Within ML-r2SCAN+rVV10, a-Al0.67Si0.13La0.12Nb0.08O1.64 (remark: a learned potential made the glass) is found to have a Young's modulus of 118 GPa.
amorphous Sb52Ge10Te28Se10 was studied in ML-r2SCAN+rVV10 (remark: a learned potential made the glass), where its Young's modulus equals 26.0 GPa.
Within ML-r2SCAN+rVV10, amorphous Hf68Nd27Si5 oxide (remark: a learned potential made the glass) is found to have a Young's modulus of 124 GPa.
Within ML-r2SCAN+rVV10, amorphous La63Bi28Ni9 oxide (remark: a learned potential made the glass) is found to have a Young's modulus of 61 GPa.
Within ML-r2SCAN+rVV10, a-Te0.52La0.36Al0.12O1.76 (remark: a learned potential made the glass) is found to have a Young's modulus of 52.0 GPa.
Within ML-r2SCAN+rVV10, a-Si0.29Te0.29Mg0.27S0.15 (remark: a learned potential made the glass) is found to have a Young's modulus of 41.2 GPa.
a-Te0.52Ga0.36Ge0.12 was studied in ML-r2SCAN+rVV10 (remark: a learned potential made the glass), where its Young's modulus equals 34.0 GPa.
amorphous Ta41Si21Cu19P19 was studied in ML-DFT-r2SCAN (remark: a learned potential made the glass; the modulus is about 15% above a fully relaxed glass's), where its Young's modulus equals 168 GPa.
Within ML-r2SCAN+rVV10, a-Ti0.41Ba0.35In0.24O1.53 (remark: a learned potential made the glass) is found to have a Young's modulus of 68 GPa.
amorphous Al59Zr41 oxynitride with 50% N was studied in ML-r2SCAN+rVV10 (remark: a learned potential made the glass), where its Young's modulus equals 164 GPa.
Within ML-r2SCAN+rVV10, a-Nb0.55Bi0.45O2.05 (remark: a learned potential made the glass) is found to have a Young's modulus of 59 GPa.
Within ML-DFT-r2SCAN, Fe0.46Cu0.36Ta0.12Ni0.06 amorphous alloy (remark: a learned potential made the glass; the modulus is about 15% above a fully relaxed glass's) is found to have a Young's modulus of 126 GPa.